Surrogate-model predictions for possibly hypothetical materials (not simulated directly):

two-layer AlPTe slab by ML-r2SCAN+rVV10 (remark: this method failed a lab check) => separation energy per unit area 0.278 J m-2
two-layer TaMn2Se3 slab by ML-r2SCAN+rVV10 (remark: this method failed a lab check) => separation energy per unit area 0.331 J m-2